Surrogate-model predictions

ML-predicted r²SCAN+rVV10 run on monoclinic Hf2Te (001) on tetragonal Mn2Au (001) finished: work of separation = 1.92 J/m^2
ML-predicted r²SCAN+rVV10 run on Fm-3m ScS(100) on I4/mcm Ba3TiS5(001) (remark: this method failed a lab check: work of separation) finished: work of separation = 0.61 J/m^2
ML-predicted r²SCAN+rVV10 run on γ-Ni (111) on orthorhombic perovskite BaPbO3 (100) (remark: this method failed a lab check: work of separation) finished: work of separation = 2.89 J/m^2
ML-predicted r²SCAN+rVV10 run on rhombohedral TlSbTe2 (0001) on tetragonal Ga2Te5 (100) finished: work of separation = 0.28 J/m^2
ML-predicted r²SCAN+rVV10 run on hexagonal Re (10-11) on rhombohedral CsICl2 (01-12) (remark: this method failed a lab check: work of separation) finished: work of separation = 2.01 J/m^2
ML-predicted r²SCAN+rVV10 run on cubic CoGa (111) on FeB-type ZrGe (001) finished: work of separation = 4.01 J/m^2
ML-predicted r²SCAN+rVV10 run on tetragonal Pt3Ge (112) on rhombohedral perovskite LaCuO3 (11-20) finished: work of separation = 2.35 J/m^2
ML-predicted r²SCAN+rVV10 run on 413 MAX phase AlTi4N3 (0001) on face-centered cubic Pb (100) finished: work of separation = 2.54 J/m^2
ML-predicted r²SCAN+rVV10 run on tetragonal BaHfN2 (001) on cubic Co3O4 (100) finished: work of separation = 2.73 J/m^2
ML-predicted r²SCAN+rVV10 run on monoclinic MoO2 (100) on tetragonal FePt (001) finished: work of separation = 2.36 J/m^2
ML-predicted r²SCAN+rVV10 run on tetragonal Rb2HgO2 (001) on TiO2 (112) (I41/amd) finished: work of separation = 0.29 J/m^2
ML-predicted r²SCAN+rVV10 run on NaCl-type InTe (111) on trigonal Pd3P2S8 (0001) (remark: this method failed a lab check: work of separation) finished: work of separation = 0.29 J/m^2
ML-predicted r²SCAN+rVV10 run on rhombohedral LiPb (11-20) on hexagonal ScB2 (10-11) finished: work of separation = 1.68 J/m^2
ML-predicted r²SCAN+rVV10 run on orthorhombic Fe3C (010) on cubic TmAu (110) finished: work of separation = 3.08 J/m^2
ML-predicted r²SCAN+rVV10 run on I4/mcm Ta5Ge3(101) on P63/mmc AgCoO2(0001) (remark: this method failed a lab check: work of separation) finished: work of separation = 2.66 J/m^2
ML-predicted r²SCAN+rVV10 run on P4/mmm TiAlN2(001) [rock salt (100)] on C2/m Al2O3(100) (remark: this method failed a lab check: work of separation) finished: work of separation = 2.86 J/m^2
ML-predicted r²SCAN+rVV10 run on Cu (111)/O-terminated PtCoO2 (0001) (delafossite structure) interface (remark: this method has passed no lab check, and failed one on pairs that react) finished: work of separation = 2.96 J/m^2
ML-predicted r²SCAN+rVV10 run on rhombohedral Ti5Al2C3 (0001) on D03 LaMg3 (111) finished: work of separation = 2.4 J/m^2
ML-predicted r²SCAN+rVV10 run on Na (110)/MoN-terminated MoN (11−20) (δ-MoN structure) interface (remark: this method has passed no lab check, and failed one on pairs that react) finished: work of separation = 1.23 J/m^2
ML-predicted r²SCAN+rVV10 run on layered hexagonal MgMoN2 (10-12) on cubic ZnSe (100) finished: work of separation = 1.05 J/m^2
ML-predicted r²SCAN+rVV10 run on hexagonal Hf5Ge3 (0001) on face-centered cubic Al (110) finished: work of separation = 3.14 J/m^2
ML-predicted r²SCAN+rVV10 run on hexagonal NbAu2 (10-11) on hexagonal Nb4AlC3 (0001) finished: work of separation = 4.37 J/m^2
ML-predicted r²SCAN+rVV10 run on cubic ScPt3 (100) on tetragonal CuAl2 (101) finished: work of separation = 4.37 J/m^2
ML-predicted r²SCAN+rVV10 run on cubic CoAl (110) on monoclinic ZnV2O6 (001) (remark: this method failed a lab check: work of separation) finished: work of separation = 1.39 J/m^2
ML-predicted r²SCAN+rVV10 run on Fm-3m NdTe(100) on I-4 Ni3P(100) finished: work of separation = 2.25 J/m^2
ML-predicted r²SCAN+rVV10 run on cementite-type Cr3C (010) on tetragonal MgH2 (101) (remark: this method failed a lab check: work of separation) finished: work of separation = 2.85 J/m^2
ML-predicted r²SCAN+rVV10 run on P4/nmm TaMoN(001) on R-3m LaCuO2(01-12) (remark: this method failed a lab check: work of separation) finished: work of separation = 1.3 J/m^2
ML-predicted r²SCAN+rVV10 run on cementite-type Cr3C (010) on hexagonal Pt2Si3 (0001) finished: work of separation = 4.82 J/m^2
ML-predicted r²SCAN+rVV10 run on I4/mmm Ba2ZrO4(110) on Pnma YScO3(110) finished: work of separation = 1.54 J/m^2
ML-predicted r²SCAN+rVV10 run on Pnma Fe3C(010) on Pnnm OsP2(010) (remark: this method failed a lab check: work of separation) finished: work of separation = 3.83 J/m^2
ML-predicted r²SCAN+rVV10 run on cubic CoSi (110) on orthorhombic Sr2SnS4 (100) (remark: this method failed a lab check: work of separation) finished: work of separation = 0.75 J/m^2
ML-predicted r²SCAN+rVV10 run on Cmce CoGe2(201) on P-6m2 WC(10-11) finished: work of separation = 3.59 J/m^2